formula; space group; case; theory; formation enthalpy [eV]
CsVN2; Immm; neutral N vacancy, N-rich; ML-r²SCAN; 2.86
barium lanthanum niobium oxide Ba2LaNbO6; I4/m; neutral oxygen monovacancy, oxygen-rich environment; ML-r²SCAN; 6.53
intermetallic In2Bi3; R-3m; neutral bismuth monovacancy, bismuth-rich environment; ML-r²SCAN+rVV10; 0.61
cesium lanthanum gold selenide CsLa2AuSe4; Cmcm; neutral selenium monovacancy, selenium-rich environment; ML-r²SCAN+rVV10; 2.60
intermetallic NdCuIn; P-62m; neutral neodymium monovacancy, neodymium-rich environment; ML-r²SCAN; 2.90
titanium bismuth fluoride Ti2BiF6; P4_2/mnm; neutral titanium monovacancy, titanium-rich environment; ML-r²SCAN; 1.41
ordered W0.75Mo0.25S2; P-6m2; neutral tungsten monovacancy, tungsten-rich environment; ML-r²SCAN+rVV10; 6.94
LaSiBa2; P4/nmm; neutral lanthanum monovacancy, lanthanum-rich environment; ML-r²SCAN+rVV10; 1.54
intermetallic TiRh2Pd; P4_2/mmc; neutral titanium monovacancy, titanium-rich environment; ML-r²SCAN; 4.46
lanthanum ruthenium antimonide La5RuSb3; P6_3/mcm; neutral ruthenium monovacancy, ruthenium-rich environment; ML-r²SCAN+rVV10; 0.15
LiAgIn2Te4; P2221; neutral Te vacancy, Te-rich; ML-r²SCAN; 2.00
SrRhGeN; P4/nmm; neutral nitrogen monovacancy, nitrogen-rich environment; ML-r²SCAN; 1.57
iron nickel indium carbide FeNi2InC; P4/mmm; neutral indium monovacancy, indium-rich environment; ML-r²SCAN; 1.64
NaInO2; P63/mmc; neutral O vacancy, O-rich; ML-r²SCAN; 4.70
zinc titanium nitride ZnTi39N40; Cm; neutral nitrogen monovacancy, nitrogen-rich environment; ML-r²SCAN; 1.50
magnesium aluminum oxide MgAl2O4; I-42d; neutral oxygen monovacancy, oxygen-rich environment; ML-r²SCAN; 6.76
bismuth molybdenum oxide BiMoO3; P-1; neutral oxygen monovacancy, oxygen-rich environment; ML-r²SCAN; 4.02
intermetallic Zr4W2Re7; R-3m; neutral zirconium monovacancy, zirconium-rich environment; ML-r²SCAN; 4.67
K2Cd(TeO3)2; R-3m; neutral oxygen monovacancy, oxygen-rich environment; ML-HSE; 2.96
intermetallic Rh4Bi5; P2_1/m; neutral rhodium monovacancy, rhodium-rich environment; ML-r²SCAN; 0.32
HfTiFe3Cu; Cmmm; neutral Ti vacancy, Ti-rich; ML-r²SCAN; 2.91
cadmium hafnium selenide CdHfSe3; Pnma; neutral selenium monovacancy, selenium-rich environment; ML-r²SCAN; 2.62
bismuth oxide BiO2; C2/m; neutral oxygen monovacancy, oxygen-rich environment; ML-r²SCAN; 0.83
BBiH4; C2/c; neutral hydrogen monovacancy, hydrogen-rich environment; ML-r²SCAN; 0.91
silver zinc hafnium sulfide Ag2ZnHfS4; I-4; neutral silver monovacancy, silver-rich environment; ML-r²SCAN; 1.19
Ho2OS2; P-3m1; neutral sulfur monovacancy, sulfur-rich environment; ML-r²SCAN; 4.84
beryllium thallium zinc selenide Be2Tl6ZnSe12; C2; neutral selenium monovacancy, selenium-rich environment; ML-r²SCAN+rVV10; 0.75
rhodium titanium nitride RhTi3N2; P6_3/mmc; neutral nitrogen monovacancy, nitrogen-rich environment; ML-r²SCAN; 3.46
Na4As3; Cmcm; neutral As vacancy, As-rich; ML-r²SCAN+rVV10; 1.13
magnesium gallium nickel oxide MgGa2Ni6O13; P2/m; neutral oxygen monovacancy, oxygen-rich environment; ML-r²SCANh; 1.92
CeUSbN2; I4mm; neutral nitrogen monovacancy, nitrogen-rich environment; ML-r²SCAN; 2.83
intermetallic BiSn; Cmcm; neutral bismuth monovacancy, bismuth-rich environment; ML-r²SCAN; 0.66